Machine-learning estimates, not calculations

## monoclinic HfO2, As diffusing interstitially, +5 charge state
ML-predicted r2SCAN meta-GGA results
migration barrier: 2.87 eV

## Ga2O3 (C2/m), Mn migration by the interstitial mechanism, β-phase, charge +1
surrogate r2SCAN meta-GGA results
migration barrier: 0.29 eV

## α-Al2O3 (R-3c), Br on O's site next to interstitial Al
ML-HSE06 hybrid DFT results
pairing energy (positive if bound) for Br_O⁻¹ + Al_i⁺¹ -> (Br_O-Al_i)⁰: 1.76 eV

## sinoite (Si2N2O), pair made of a Nb-on-Si substitution and a P-on-Si substitution (Nb_Si–P_Si)
ML-HSE06 hybrid DFT results
pairing energy (positive if bound) for Nb_Si⁻¹ + P_Si⁻¹ -> (Nb_Si-P_Si)⁻²: 0.3 eV